Estimates for ideal, clean interfaces

Compound; Theory; Remark; Work of separation W_sep [J/m²]
Pd13Te3 (100)/PbS (100) interface; ML-predicted r2SCAN+rVV10; this method failed a lab check: work of separation; 1.44
CaTiO3 (010)/Cu2WS4 (001) interface; ML-predicted r2SCAN+rVV10; -; 0.49
LaCu2 (0001)/YSi (010) interface; ML-predicted r2SCAN+rVV10; -; 2.53
I41/amd Mo2N(001) on Cmcm CaSO4(010); ML-predicted r2SCAN+rVV10; this method failed a lab check: work of separation; 0.91
film of Ni (111) on MoO2 (010) (tugarinovite structure); ML-predicted r2SCAN+rVV10; this method has passed no lab check, and failed one on pairs that react; 1.85
TaN (10-10) [P-62m]/RbHoS2 (0001) interface; ML-predicted r2SCAN+rVV10; this method failed a lab check: work of separation; 0.43
monoclinic Ga2O3 (100)/PtGeSe (100) interface; ML-predicted r2SCAN+rVV10; -; 0.67
ZnAs2 (100)/Ca3Ti2O7 (100) interface; ML-predicted r2SCAN+rVV10; -; 0.69
InTe (110)/YAlO3 (100) interface; ML-predicted r2SCAN+rVV10; this method failed a lab check: work of separation; 0.66
Sc3InN (100)/PrMg2 (100) interface; ML-predicted r2SCAN+rVV10; -; 2.17
NaCl (100)/rhombohedral MoS2 (0001) interface; ML-predicted r2SCAN+rVV10; -; 0.24
film of Hf (0001) on LaAlO3 (10−10) (rhombohedral perovskite structure); ML-predicted r2SCAN+rVV10; this method failed a lab check: a work of adhesion's change between two substrates; 2.38
Mo3Al2C (100)/Sr2Nb5O9 (001) interface; ML-predicted r2SCAN+rVV10; -; 2.44
Zr3Te (110)/KMgF3 (100) interface; ML-predicted r2SCAN+rVV10; this method failed a lab check: work of separation; 0.94
CoAl(110) on ZnF2(110) (rutile structure); ML-predicted r2SCAN+rVV10; this method failed a lab check: a work of adhesion's change between two substrates; 0.73
Fd-3m YRh2(110) on P213 CoSi(110); ML-predicted r2SCAN+rVV10; -; 3.79
CuRhO2 (10-14)/Ca3SiO (001) interface; ML-predicted r2SCAN+rVV10; -; 3.34
SrMg (111)/TiRe (111) interface; ML-predicted r2SCAN+rVV10; -; 2.92
Pm-3m ZrRh3(111) on Cmc21 Zn2PN3(100); ML-predicted r2SCAN+rVV10; this method failed a lab check: work of separation; 2.28
film of TiAl (101) on Al-terminated Ta2AlC (0001) (211 MAX structure); ML-predicted r2SCAN+rVV10; this method has passed no lab check, and failed one on pairs that react; 3.3
LaSe (100)/YNi2 (111) interface; ML-predicted r2SCAN+rVV10; -; 1.76
Ir (111)/Ba2PCl (0001) interface; ML-predicted r2SCAN+rVV10; this method failed a lab check: work of separation; 0.92
ErAs (100)/BiOCl (001) interface; ML-predicted r2SCAN+rVV10; this method failed a lab check: work of separation; 0.69
Pnma Nb2C(011) on I-4 Cu2ZnSnSe4(100); ML-predicted r2SCAN+rVV10; this method failed a lab check: work of separation; 2.68